Learned estimates of DFT results (not calculations)

Calculations on CuSi3ON4 (P21) with ML-r²SCAN yield a formation energy from the elements of -1.20 eV/atom.
Calculations on amorphous Ga₁₂Sb₄₂Te₁₄Se₃₂ with ML-r2SCAN+D3 (remark: a learned potential made the glass) yield a formation energy of -0.18 eV/atom.
With ML-PBEsol, we obtain for a (1 0 1) slab of Dy₁₁S₁₆ (P2₁2₁2, No. 18) an electron work function of 4.09 eV.
With ML-r²SCAN, we obtain for LaAgGaTaO₆ (P2₁, No. 4) a m_h* of 4.5 m0.